# Estimates from a network trained on simulations

TlCu(SeO4)(OH) (P21/m), (001) surface by ML-DFT-r2SCAN -> valence band maximum below the vacuum level 6.2 eV
YSeI (Pmmn, #59) by ML-r2SCAN+rVV10 -> enthalpy of formation -2.0 eV/atom
LaCoS (F-43m, #216) by ML-r2SCAN+rVV10 -> isotropic average of the lattice thermal conductivity tensor at 300 K without isotopic disorder (phonon Boltzmann equation, r2SCAN meta-GGA) 2.5 W m⁻¹ K⁻¹
La7Mg3Co2SbN9 (Imma, #74) by ML-DFT-r2SCAN -> predicted electronic band gap 0.0 eV
Cs14Gd7Sc7MnO30 (Cc) by ML-DFT-r2SCAN -> hole effective mass 11 m_e
60.2B2O3–30.5SiO2–9.3P2O5 glass (mol%) by ML-r2SCAN with HSE06's shift (remark: a learned potential made the glass; this method failed a lab check) -> predicted E_Tauc 7.9 eV
Pnnm RuAs2(001) on Pm-3m SrZrO3(110) by ML-r2SCAN+rVV10 with HSE06 band edges -> valence-band offset (RuAs2 minus SrZrO3) 2.9 eV
BaAs2 (P21/m), As and Ba on each other's sites, charge: 0 by ML-r2SCAN+rVV10 -> close anti-site pair energy 3.7 eV